Machine-learning estimates, not calculations

At the estimated HSE06 level, P replacing an O atom beside B replacing a Hf atom in m-HfO2 shows a neutral binding energy of 4.22 eV. At the estimated r2SCAN level, the As interstitial, q = +3 in SiC in F-43m (3C) shows a migration energy of 3.52 eV. At the surrogate HSE06 level, a nearest-neighbor pair of strontium in place of one gallium atom and substitutional boron on the gallium sublattice in wurtzite GaN in P63mc shows a binding energy in the neutral charge state of 1.02 eV. According to estimated HSE06, Fe on Ga's site next to Fe on Ga's site in β-Ga2O3 has a binding energy at E_F = mid-gap of 0.1 eV. At the ML-estimated HSE06 level, a lithium atom occupying a gallium site beside a copper atom occupying a gallium site in zinc-blende GaAs shows a binding energy (positive if they attract) (Cu_Ga(-1) + Li_Ga(-2) → Cu_Ga–Li_Ga(-3)) of -0.38 eV. At the surrogate r2SCAN level, interstitial Co atoms carrying total charge +2 in TiO2 (anatase) shows a migration energy of 0.72 eV. According to estimated DFT-HSE06, a complex of vanadium at an interstitial site and substitutional palladium in diamond cubic silicon has a binding energy (positive if they attract) (Pd_Si(-1) + vanadium_i(0) → Pd_Si–vanadium_i(-1)) of 1.51 eV. At the ML-predicted HSE06 level, the interstitial N atom [+1] in Y2O3 in Ia-3 (bixbyite) shows a migration barrier of 1.98 eV. At the ML-HSE06 level, a vacancy of O next to interstitial Cu in theta-Al2O3 in C2/m shows a binding energy (positive if they attract) (between neutral defects) of 2.07 eV. At the ML-predicted HSE06 level, arsenic substituting for nitrogen paired with magnesium on the aluminum site in w-AlN shows a binding energy (positive if they attract) (As_N(+1) + Mg_Al(0) → As_N–Mg_Al(+1)) of 1.61 eV. At the ML-HSE06 level, Hf substituting for Zr and the As_O substitutional defect on neighbouring sites in monoclinic ZrO2 in P21/c shows an energy released by the reaction As_O(+1) + Hf_Zr(0) → As_O–Hf_Zr(+1) of 0.05 eV. According to ML-predicted HSE06, a complex of interstitial H and As at a site normally held by O at nearest-neighbour separation in bixbyite In2O3 has a binding energy (positive if they attract) (As_O(+3) + H_i(+1) → As_O–H_i(+4)) of -0.69 eV. At the ML-HSE06 level, the Nb-on-W substitution next to Sc substituting for W in 2H-WSe2 in P63/mmc (remark: shallow levels aren't counted) shows a (0/-1) level measured from the valence band maximum of 0.49 eV. At the estimated HSE06 level, the first-neighbour pair formed by a vacancy left by a missing In atom and Sr substituting for In in InGaZnO4 in P2/m (an ordered alloy) (remark: shallow levels aren't counted) shows a +1/0 thermodynamic level (from VBM) of 0.52 eV. At the ML-estimated HSE06 level, the As-on-Si substitution in the first coordination shell of a single Cr atom replacing Si in zinc-blende SiGe (an ordered alloy) (remark: shallow levels aren't counted) shows a +1/0 level, VBM-referenced of 0.63 eV. According to estimated HSE06, Pd in interstitial configuration with charge +2 in CdTe (zinc-blende) has an activation energy for migration of 0.8 eV. According to ML-HSE06, a nearest-neighbor pair of an extra, interstitial beryllium atom and calcium in place of one zinc atom in wurtzite ZnO has a binding energy, neutral complex from neutral partners of 0.21 eV. At the estimated HSE06 level, a nearest-neighbor pair of a Fe atom at an interstitial site and substitutional Fe on the Mg sublattice in periclase (MgO) shows a E_B (neutral) of 0.76 eV. According to ML-predicted r2SCAN, In(i) with charge +3 in GeO2 in P42/mnm (rutile) has an activation energy for migration of 0.64 eV. According to estimated HSE06, interstitial Ba diffusion in HfSiO4 in I41/amd (zircon-type, charge +2) has a migration barrier of 0.82 eV. At the ML-estimated HSE06 level, a complex of Re on the Sn sublattice and Al at a site normally held by Sn at nearest-neighbour separation in rutile SnO2 shows a binding energy, neutral complex from neutral partners of 2.65 eV. At the ML-estimated HSE06 level, the 1NN complex of C on the Ge sublattice with the Zn-on-Ge substitution in diamond-cubic Ge shows a binding energy at E_F = mid-gap of 0.4 eV. At the ML-predicted HSE06 level, vanadium migration by the interstitial mechanism in AlAs in F-43m (zinc-blende, charge 0) shows a migration barrier of 1.43 eV. At the estimated HSE06 level, a complex of substitutional B on the La sublattice and Ca replacing a La atom in hexagonal La2O3 shows a binding energy associated with B_La(+1) + Ca_La(-1) → B_La–Ca_La(0) of 0.32 eV.